Machine-learning estimates, not calculations

With ML-estimated r2SCAN+rVV10, we obtain for Os (0001) on a TiAl-terminated antiperovskite-type Ti3AlN (001) substrate (remark: this method has passed no lab check, and failed one on pairs that react) an interfacial work of separation of 4.76 J m⁻².
Calculations on I4/mcm CuAl2(101) on Pm-3m LaSn3(110) with ML-estimated r2SCAN+rVV10 yield an interfacial work of separation of 1.55 J m⁻².
With ML-estimated r2SCAN+rVV10, we obtain for Sc (0001) on a tungsten carbide-type MoC (10−10) substrate (remark: this method has passed no lab check, and failed one on pairs that react) an interfacial work of separation of 5.33 J m⁻².
With ML-estimated r2SCAN+rVV10, we obtain for Co2FeSi (110) covered by Pt (100) an interfacial work of separation of 4.77 J m⁻².
Calculations on Ca4As2O (001) covered by TaN (10-10) [P-6m2] with ML-estimated r2SCAN+rVV10 (remark: this method failed a lab check: work of separation) yield an interfacial work of separation of 0.88 J m⁻².
With ML-estimated r2SCAN+rVV10, we obtain for cubic CsPbBr3 (100) covered by Ti2C (100) (remark: this method failed a lab check: work of separation) an interfacial work of separation of 1.32 J m⁻².
With ML-estimated r2SCAN+rVV10, we obtain for IrP3 (100) covered by KMgF3 (100) an interfacial work of separation of 0.31 J m⁻².
With ML-estimated r2SCAN+rVV10, we obtain for In (101) on a TiSi2 (001) (C49 type) substrate (remark: this method has passed no lab check, and failed one on pairs that react) an interfacial work of separation of 1.45 J m⁻².
Calculations on InTaO4 (010) covered by Fe2B (001) with ML-estimated r2SCAN+rVV10 (remark: this method failed a lab check: work of separation) yield an interfacial work of separation of 1.79 J m⁻².
With ML-estimated r2SCAN+rVV10, we obtain for Al (111) covered by ZrSi (111) an interfacial work of separation of 2.13 J m⁻².
Calculations on R-3 Pd20Te7(11-20) on Fddd TiGe2(111) with ML-estimated r2SCAN+rVV10 yield an interfacial work of separation of 2.34 J m⁻².
Calculations on V (110) on a fluorite-type BaF2 (110) substrate with ML-estimated r2SCAN+rVV10 (remark: this method failed a lab check: a work of adhesion's change between two substrates) yield an interfacial work of separation of 0.69 J m⁻².
With ML-estimated r2SCAN+rVV10, we obtain for Ir (001) on a Ta-terminated CuAl2-type Ta2B (001) substrate (remark: this method has passed no lab check, and failed one on pairs that react) an interfacial work of separation of 6.57 J m⁻².
With ML-estimated r2SCAN+rVV10, we obtain for TiN (100) covered by Sb (0001) an interfacial work of separation of 0.67 J m⁻².
With ML-estimated r2SCAN+rVV10, we obtain for Ru (0001) covered by CuMnAs (001) an interfacial work of separation of 4.13 J m⁻².
With ML-estimated r2SCAN+rVV10, we obtain for CrB (111) covered by Pt2Si (101) an interfacial work of separation of 2.94 J m⁻².
Calculations on ZnSiAs2 (101) covered by ZnCN2 (110) with ML-estimated r2SCAN+rVV10 yield an interfacial work of separation of 0.54 J m⁻².
Calculations on I4/mmm VNi3(101) on I4/mmm Ba2PbO4(001) with ML-estimated r2SCAN+rVV10 (remark: this method failed a lab check: work of separation) yield an interfacial work of separation of 3.18 J m⁻².
Calculations on ZrAl3 (101) covered by Au (110) with ML-estimated r2SCAN+rVV10 yield an interfacial work of separation of 3.47 J m⁻².
Calculations on SrCu2O2 (100) covered by AlN (11-20) with ML-estimated r2SCAN+rVV10 yield an interfacial work of separation of 2.62 J m⁻².
Calculations on AlSb (100) covered by Tc (10-10) with ML-estimated r2SCAN+rVV10 (remark: this method failed a lab check: work of separation) yield an interfacial work of separation of 2.98 J m⁻².
With ML-estimated r2SCAN+rVV10, we obtain for Mo3Ge (100) covered by CoAl (100) an interfacial work of separation of 5.74 J m⁻².
With ML-estimated r2SCAN+rVV10, we obtain for I4/mmm TiGa3(101) on Fm-3m Al(111) an interfacial work of separation of 2.43 J m⁻².
With ML-estimated r2SCAN+rVV10, we obtain for Pd4S (100) covered by Mo2N (101) an interfacial work of separation of 4.55 J m⁻².